Estimated by a model fitted to DFT

Q: What does ML-HSE06 give for substitutional barium on the aluminum sublattice next to a V_La vacancy in rhombohedral LaAlO3 (R-3c) (remark: shallow levels aren't counted)?
A: The -2/-3 transition level relative to the CBM (downward) is 3.4 eV.

Q: What does ML-estimated HSE06 give for the Cr_i-H_i pair in MgO (Fm-3m)?
A: The binding energy with the Fermi level at the valence band's top is -1.11 eV.

Q: What does surrogate HSE06 give for As on C's site next to Mg on Si's site in 4H-SiC (P63mc) (remark: shallow levels aren't counted)?
A: The 0/-1 level relative to the VBM is 0.88 eV.

Task: estimate the ML-estimated HSE06 result for interstitial Fe as a nearest neighbour of the Te_O substitutional defect in bixbyite In2O3 (remark: shallow levels aren't counted).
Answer: ε(+1/0) referenced to the valence band edge 2.52 eV

Q: What does ML-estimated HSE06 give for Sb occupying one Mo site paired with a single Mo vacancy at nearest-neighbour distance in 2H-MoS2 (P63/mmc)?
A: The energy gain upon Sb_Mo(-1) + v_Mo(-1) → Sb_Mo–v_Mo(-2) is 0.01 eV.

Task: estimate the ML-predicted HSE06 result for B on Hf's site next to interstitial vanadium (V, which isn't a vacancy) in monoclinic HfO2 (P21/c).
Answer: binding energy (positive if they attract) (B_Hf(0) + vanadium_i(+3) → B_Hf–vanadium_i(+3)) 1.85 eV

Q: What does estimated r2SCAN give for migration of interstitial nickel in InP (F-43m) (zinc-blende, charge +2)?
A: The hopping barrier for long-range diffusion is 0.97 eV.

Task: estimate the surrogate HSE06 result for a complex of substitutional Mg on the Ge site and a single Zr atom replacing Ge at nearest-neighbour separation in α-quartz GeO2 (P3121) (remark: shallow levels aren't counted).
Answer: 0/-1 level below the conduction band minimum 2.6 eV

Task: estimate the ML-estimated HSE06 result for I on the O sublattice immediately neighbouring the Li-on-Si substitution in quartz (SiO2) (P3221) (remark: shallow levels aren't counted).
Answer: ε(0/-1) − E_V 3.99 eV

Q: What does ML-predicted HSE06 give for the nearest-neighbour configuration of La on the Y sublattice and an interstitial O atom in bixbyite Y2O3?
A: The reaction energy gain for La_Y(0) + O_i(-2) → La_Y–O_i(-2) is 0.15 eV.

Task: estimate the ML-predicted HSE06 result for hafnium substituting for gallium next to zinc replacing a gallium atom in zinc-blende GaAs (F-43m).
Answer: binding energy (Fermi level at the conduction band's bottom) 0.32 eV

Q: What does estimated HSE06 give for the nearest-neighbour configuration of interstitial Cl and N at an interstitial site in bixbyite Sc2O3?
A: The binding energy (positive if they attract) (between neutral defects) is 1.69 eV.

Task: estimate the ML-predicted r2SCAN result for As_Ta + V_Ta complex in TaN (WC-type).
Answer: energy barrier for diffusion (excluding formation) 3.36 eV

Task: estimate the ML-predicted HSE06 result for the Zn-on-Si substitution as a nearest neighbour of an extra Co atom between lattice sites in sinoite (Si2N2O) (remark: shallow levels aren't counted).
Answer: ε(0/-1) above the valence band maximum 2.28 eV

Q: What does ML-predicted HSE06 give for the P_Se-Sc_W complex in 2H-WSe2?
A: The binding energy of the -1 complex is 0.27 eV.

Task: estimate the ML-estimated r2SCAN result for the +2 state of interstitially diffusing Zr in La2O3 (P-3m1) (hexagonal).
Answer: migration barrier 1.47 eV

Task: estimate the ML-estimated r2SCAN result for the +3 state of N on interstitial sites in ZnO (P63mc) (wurtzite).
Answer: kinetic barrier to long-range diffusion 1.33 eV

Task: estimate the surrogate HSE06 result for the Ag-on-Zr substitution directly beside C occupying one Zr site in monoclinic ZrO2 (P21/c) (remark: shallow levels aren't counted).
Answer: ε(-1/-2) − E_V 1.85 eV

Q: What does surrogate r2SCAN give for interstitial Re, q = +1 in Al2O3 (corundum)?
A: The migration barrier is 3.49 eV.

Task: estimate the ML-predicted DFT-HSE06 result for Li at an interstitial site paired with vanadium at an interstitial site in zinc blende ZnTe.
Answer: E$_{b}$ (> 0 is attractive) for Fermi energy at the conduction band edge 0.62 eV

Task: estimate the surrogate r2SCAN result for the +3 state of O-site F with an adjacent O vacancy in BeO (wurtzite).
Answer: activation energy for migration 1.89 eV

Task: estimate the ML-HSE06 result for the first-neighbour pair formed by an extra H atom between lattice sites and substitutional Ti on the Ge site in germanium.
Answer: energy gain upon Ti_Ge(0) + H_i(-1) → Ti_Ge–H_i(-1) 0.51 eV

Q: What does ML-r2SCAN give for vacancy-mediated Sn diffusion in CaF2 (Fm-3m) (fluorite-type, on Ca's site, paired with a vacancy of Ca, charge 0)?
A: The migration barrier is 2.5 eV.

Task: estimate the ML-estimated HSE06 result for interstitial Co next to interstitial Ga in wurtzite GaN (remark: shallow levels aren't counted).
Answer: +5/+4 level relative to the VBM 0.51 eV

Q: What does ML-HSE06 give for Ge at a Sn site beside substitutional B on the Sn sublattice in rutile SnO2 (P42/mnm)?
A: The binding energy with the Fermi level at mid-gap is 0.06 eV.

Q: What does surrogate HSE06 give for the nearest-neighbour configuration of one O atom in place of a host C atom and the Co_i defect in diamond (C) (remark: shallow levels aren't counted)?
A: The position of the 0/-1 level above the VBM is 3.16 eV.

Q: What does ML-r2SCAN give for Fe_int, q = 0 in ZnSe (zinc-blende)?
A: The activation energy for migration is 0.51 eV.

Q: What does ML-HSE06 give for Sn at a site normally held by Ga with a single Ga vacancy as its nearest neighbour in zinc-blende GaP?
A: The binding energy with pair and constituents neutral is 2.26 eV.

Task: estimate the surrogate HSE06 result for Ga occupying one N site and C on the N sublattice on neighbouring sites in wurtzite AlN.
Answer: binding energy (positive if they attract) (C_N(-1) + Ga_N(+1) → C_N–Ga_N(0)) 1.53 eV

Task: estimate the surrogate HSE06 result for the Re_Zr-W_Hf pair in HfZrO4 (Pc) (an ordered alloy) (remark: shallow levels aren't counted).
Answer: transition level above valence band (+1/0) 3.63 eV

Q: What does ML-HSE06 give for nickel migration by the interstitial mechanism in HfSiO4 (I41/amd) (zircon-type, charge +1)?
A: The long-range migration barrier is 0.45 eV.

Q: What does ML-HSE06 give for a complex of a W_Zn substitution and a sulfur vacancy in sphalerite (ZnS)?
A: The binding energy evaluated at mid-gap is 1.04 eV.